Task: estimate the ML model of the study of adsorption in HSE06+D4 (starting from r2SCAN's structures) result for Li2MnSnSe4(0001) [R-3m].
Answer: E_ads of OH (HSE06+D4) 0.71 eV

Q: What does an ML model of the study of adsorption in HSE06 (starting from r2SCAN's structures) give for the (001) surface of SrTi8NbGa26CaO5 [I4mm]?
A: The energy of hydrogen adsorption with the Heyd–Scuseria–Ernzerhof (HSE06) functional is -0.16 eV.